ML estimates for materials that may not exist

Calculations on C49 HfGe2 (010)/tetragonal Ba2ZrO4 (001) with ML-r2SCAN+rVV10 with HSE06 band edges (remark: this method failed a lab check) yield an electron barrier of 0.58 eV. With ML-r2SCAN+rVV10 with HSE06 band edges, we obtain for Fe2P-type Pd2Si (10-10)/cubic In2O3 (110) (remark: this method failed a lab check) an electron barrier of -0.22 eV. With ML-r2SCAN+rVV10 with HSE06 band edges, we obtain for rhombohedral SrSn2As2 (0001)/orthorhombic LaGaO3 (110) (remark: this method failed a lab check) an electron barrier of 1.57 eV. Calculations on monoclinic MoO2 (010)/tetragonal Zr3GeO8 (101) with ML-r2SCAN+rVV10 with HSE06 band edges (remark: this method failed a lab check) yield an electron barrier of 2.86 eV. Calculations on cubic LaPb3 (110)/orthorhombic LaRhO3 (001) with ML-r2SCAN+rVV10 with HSE06 band edges (remark: this method failed a lab check) yield an electron barrier of 0.88 eV. With ML-r2SCAN+rVV10 with HSE06 band edges, we obtain for CsCl-type HoMg (110)/orthorhombic perovskite YScO3 (100) (remark: this method failed a lab check; 4f levels left out) an electron barrier of 1.64 eV. Calculations on face-centered cubic Ag (100)/h-YInO3 (10-10) with ML-r2SCAN+rVV10 with HSE06 band edges (remark: this method failed a lab check) yield an electron barrier of 0.79 eV. With ML-r2SCAN+rVV10 with HSE06 band edges, we obtain for cubic TiRu (111)/orthorhombic SnWO4 (010) (remark: this method failed a lab check) an electron barrier of 0.06 eV.